amorphous Ta95Ag5 oxide; ML-r²SCAN (remark: a learned potential made the glass); predicted gap with tail states 3.4 eV
Si3N4(10−10) (β-silicon nitride type)–Zr(0001) interface; ML-r2SCAN+rVV10 (remark: this method failed a lab check); work of separation 3.9 J/m²
TiAl2Sn (space group P42/mmc), (112) surface; ML-r²SCAN; surface energy 1.0 J/m2
amorphous silicon scandium yttrium titanium oxide (Sc/(Si+Sc+Y+Ti) = 0.19, Y/(Si+Sc+Y+Ti) = 0.14, Ti/(Si+Sc+Y+Ti) = 0.12); an ML model of a learned potential; density 3.1 g/cm³
Co-Al-Ga-Zr amorphous alloy (24 at.% Al, 22 at.% Ga and 19 at.% Zr, balance Co); ML-r²SCAN (remark: a learned potential made the glass); formation energy -0.3 eV/atom
amorphous tungsten zinc tantalum oxide (Zn/(W+Zn+Ta) = 0.31, Ta/(W+Zn+Ta) = 0.29); ML-r2SCAN+rVV10 (remark: a learned potential made the glass); density 6.3 g/cm³
strontium monoxide (space group Fm-3m, no. 225), H interstitial, in the growth regime where the defect forms most readily; ML-r2SCAN with HSE06 band edges (remark: further charges may be stable); formation energy with Fermi level in mid gap 1.2 eV
CsNaSrI3Br (space group Cmc21); ML-r²SCAN; electronic permittivity by r2SCAN 3.0
F8 Mo1 V1 (space group P2_1, no. 4); ML-r2SCAN+U (remark: without LO-TO splitting); highest zone-center phonon frequency 745 cm-1
Ag1 Ge1 In1 (space group Pnma, no. 62); ML-r²SCAN; plasma frequency 4.8 eV
Ca1 Mg1 Te2 (space group I-42d, no. 122), (211) facet, from the bulk band edges; ML-r2SCAN+rVV10; ionization energy 5.9 eV
olivine-type BeAl2O4(101)–NiAl(110) interface; ML-r2SCAN+rVV10 with HSE06 band edges; electron barrier 4.3 eV
amorphous gallium zirconium tantalum oxide (Zr/(Ga+Zr+Ta) = 0.24, Ta/(Ga+Zr+Ta) = 0.22); ML-r2SCAN+rVV10 (remark: a learned potential made the glass); density 6.0 g/cm³
bcc columbium, dilute Rh solute; ML-r²SCAN; heat of solution from its element -1.4 eV
ordered In0.75Al0.25 (space group P6_3/mmc, no. 194), (10-10) facet; ML-r²SCAN; work function 4.0 eV
Li1 Rb1 Se1 (space group P4/nmm, no. 129); ML-r2SCAN+rVV10 (remark: without LO-TO splitting); highest zone-center phonon frequency 361 cm-1